Machine-learning estimates, not calculations

{"formula": "2H-WS2", "case": "complex of a Se atom occupying a S site and Se on the S site", "xc": "ML-HSE06", "binding energy when E_F lies at the valence band's top [eV]": -0.1}
{"formula": "anatase TiO2", "case": "Y occupying one Ti site adjacent to a single Se atom replacing O", "xc": "ML-estimated HSE06", "neutral-state association energy [eV]": 0.73}
{"formula": "diamond-cubic Ge", "case": "one O atom in an interstitial position paired with Zn substituting for Ge at nearest-neighbour distance", "xc": "surrogate HSE06", "binding energy of the neutral pair [eV]": 0.21}
{"formula": "hexagonal La2O3", "case": "In_La-Y_La pair", "xc": "ML-estimated HSE06", "binding energy (positive if they attract) (In_La(0) + Y_La(0) → In_La–Y_La(0)) [eV]": 0.13}
{"formula": "monoclinic HfO2", "case": "substitutional Nb on the Hf site paired with a single Nb atom replacing Hf at nearest-neighbour distance", "xc": "ML-predicted HSE06", "remark": "shallow levels aren't counted", "transition level below conduction band (0/-1) [eV]": 1.24}
{"formula": "α-GaN", "case": "Mn on Ga's site next to P on N's site", "xc": "estimated HSE06", "binding energy for all-neutral constituents [eV]": 0.64}
{"formula": "wurtzite ZnO", "sg": "P63mc", "case": "Mo on Zn's site next to interstitial Cu", "xc": "estimated HSE06", "remark": "shallow levels aren't counted", "(+2/+1) level measured from the valence band maximum [eV]": 2.14}
{"formula": "tetragonal SrTiO3", "case": "interstitial Ni in the first coordination shell of the Sc_Ti substitutional defect", "xc": "ML-HSE06", "binding energy for Sc_Ti(-1) + Ni_i(0) → Sc_Ti–Ni_i(-1) [eV]": 0.04}
{"formula": "wurtzite BeO", "case": "Be vacancy beside Nb replacing a Be atom", "xc": "estimated HSE06", "remark": "shallow levels aren't counted", "ε(+2/+1) referenced to the valence band edge [eV]": 0.84}
{"formula": "bixbyite Sc2O3", "case": "W on Sc's site next to Y on Sc's site", "xc": "ML-estimated HSE06", "binding energy (positive if they attract) (W_Sc(0) + Y_Sc(0) → W_Sc–Y_Sc(0)) [eV]": 0.19}
{"formula": "SiC", "sg": "P63mc", "case": "Ti interstitial carrying total charge +4, 4H", "xc": "ML-HSE06", "migration enthalpy [eV]": 2.84}
{"formula": "zinc-blende AlAs", "case": "C on As moving with a neighbouring V_As carrying total charge +2", "xc": "ML-estimated r2SCAN", "rate-limiting migration barrier [eV]": 2.28}
{"formula": "2H-WSe2", "case": "Ta on the W sublattice and the Ba-on-W substitution on neighbouring sites", "xc": "surrogate HSE06", "remark": "shallow levels aren't counted", "ε(-1/-2) − E_V [eV]": 1.01}
{"formula": "HfSiO4", "sg": "I41/amd", "case": "tin at a hafnium site beside aluminum on the silicon site", "xc": "ML-HSE06", "binding energy of the complex formed via Al_Si(-1) + Sn_Hf(-2) → Al_Si–Sn_Hf(-3) [eV]": -0.5}
{"formula": "rock-salt MgO", "case": "complex of one Na atom in place of a host Mg atom and a single C atom replacing O at nearest-neighbour separation", "xc": "surrogate HSE06", "binding energy of the pair in charge state -2 [eV]": -0.58}
{"formula": "2H-MoS2", "sg": "P63/mmc", "case": "titanium on the molybdenum site beside a Ge_Mo substitution", "xc": "surrogate HSE06", "remark": "shallow levels aren't counted", "0/-1 level, VBM-referenced [eV]": 0.06}